Approximate values: calculated results with some random noise added.

Note on the complex formed by antisite P on the In sublattice and N replacing P in zincblende indium monophosphide (F-43m): metastable ε(2+/+) − E_v with approximate HSE06 is 0.48 eV.
Density functional theory with approximate r2SCAN puts the metastable ε(0/-) − E_v for Ga on Si's site next to interstitial F in 4H-SiC (P63mc) at 1.3 eV.
The approximate r2SCAN value of the metastable ε(+/0) − E_v for the complex formed by O in an interstitial position and H in an interstitial position in zincblende Si0.5Ge0.5 (ordered alloy structure) is 0.96 eV.
At the approximate HSE06 level, the metastable ε(3-/4-) − E_v for the complex formed by Ge replacing Zr and C replacing O in monoclinic zirconium(IV) oxide (P21/c) (remark: some electrons of C_O–Ge_Zr(-4) may be the host's own) is 4.30 eV.
According to approximate r2SCAN, the metastable ε(2+/+) − E_v for the complex formed by a vacant O site and Si replacing Hf in monoclinic hafnium(IV) oxide equals 3.64 eV.
For a vacant Sc site in bixbyite scandium sesquioxide, we find the approximate HSE06 metastable ε(-/2-) − E_v to be about 1.60 eV.
Entry for the complex formed by Sr replacing Hf and La replacing Hf in ordered Hf0.5Zr0.5O2 (Pc, ordered alloy structure): approximate r2SCAN metastable ε(2-/3-) − E_v = 0.65 eV.
